Rough figures, taken from calculations and perturbed at random

crystal  space group  system  functional  remark  binding energy Eb ((Nb_Hf–N_i)²⁻ from Nb_Hf⁺ + N_i³⁻, positive means attraction) [eV]
monoclinic HfO2  P21/c  N–Nb defect pair (N_i–Nb_Hf)  approximate HSE  Nb_Hf–N_i(-2) can rearrange into a lower defect; Nb_Hf–N_i can rearrange into a lower defect; N_i(-3) can rearrange into a lower defect; the host may rearrange around N_i(-3); N_i can rearrange into a lower defect  1.22